Neural-network predictions for materials that may not exist

| Formula | Space group | System | Functional | Remark | Defect formation energy at the valence band maximum (q = 0) [eV] |
|---|---|---|---|---|---|
| SbOF | Pnma, orthorhombic | O_{F} center, defect formation energy minimized over growth conditions | ML-r²SCAN+rVV10 with HSE06 band edges | further charges may be stable | 1.3 |